{"formula": "AgMg (110)–YOF (0001) interface", "xc": "ML-r²SCAN+rVV10 with HSE06 band edges", "Ec − EF at the interface [eV]": 1.96}
{"formula": "Rh (111)–HfGeO4 (001) interface", "xc": "ML-r²SCAN+rVV10 with HSE06 band edges", "Ec − EF at the interface [eV]": 2.33}
{"formula": "Pt3Sn (111)–β-gallia-type Al2O3 (100) interface", "xc": "ML-r²SCAN+rVV10 with HSE06 band edges", "Ec − EF at the interface [eV]": 3.44}
{"formula": "Ir (001)–KMgF3 (110) interface", "xc": "ML-r²SCAN+rVV10 with HSE06 band edges", "Ec − EF at the interface [eV]": 4.10}
{"formula": "CuZn (110)–Nb2O5 (111) interface", "xc": "ML-r²SCAN+rVV10 with HSE06 band edges", "Ec − EF at the interface [eV]": 0.49}
{"formula": "Sb (0001)–HfSiO4 (100) interface", "xc": "ML-r²SCAN+rVV10 with HSE06 band edges", "Ec − EF at the interface [eV]": 2.67}
{"formula": "In(101) on SnO2(100) (rutile structure)", "xc": "ML-r²SCAN+rVV10 with HSE06 band edges", "Ec − EF at the interface [eV]": -0.67}
{"formula": "W (110)–MgTiO3 (0001) interface", "xc": "ML-r²SCAN+rVV10 with HSE06 band edges", "Ec − EF at the interface [eV]": 0.63}
{"formula": "Pd (111)–ScN (001) interface", "xc": "ML-r²SCAN+rVV10 with HSE06 band edges", "Ec − EF at the interface [eV]": 0.20}
{"formula": "Nb (110)–Ca-terminated CaTiO3 (010) interface", "xc": "ML-r²SCAN+rVV10 with HSE06 band edges", "Ec − EF at the interface [eV]": 0.20}
{"formula": "Ir (001)–MgTiO3 (0001) interface", "xc": "ML-r²SCAN+rVV10 with HSE06 band edges", "Ec − EF at the interface [eV]": 2.65}
{"formula": "W (110)–BaO-terminated BaZrO3 (001) interface", "xc": "ML-r²SCAN+rVV10 with HSE06 band edges", "Ec − EF at the interface [eV]": 0.88}
{"formula": "Pb (111)–AlF3 (01−12) interface", "xc": "ML-r²SCAN+rVV10 with HSE06 band edges", "Ec − EF at the interface [eV]": 1.34}
{"formula": "Pt (111)–LiNbO3 (11−20) interface", "xc": "ML-r²SCAN+rVV10 with HSE06 band edges", "Ec − EF at the interface [eV]": 1.52}
{"formula": "Cu (111)–SrF2 (110) interface", "xc": "ML-r²SCAN+rVV10 with HSE06 band edges", "Ec − EF at the interface [eV]": 4.25}
{"formula": "Ga (010)–LiF (001) interface", "xc": "ML-r²SCAN+rVV10 with HSE06 band edges", "Ec − EF at the interface [eV]": 6.44}